Estimates, from a fitted model

# ML-estimated formation enthalpy [eV/atom]
Nb$_{2}$Br$_{3}$ is -0.96
Nb$_{3}$O$_{6}$N is -2.56
Sc$_{2}$Te$_{2}$S is -1.65
Sm3Sc5Sb4Te3Se is -1.44
Ba$_{0.02}$Pb$_{0.98}$O$_{1.968}$ is -0.97
antimony pentafluoride (SbF$_{5}$) (P6$_{3}$/mmc) is -2.26
Na$_{4}$MnSiO$_{6}$ is -2.31
TbIO is -3.00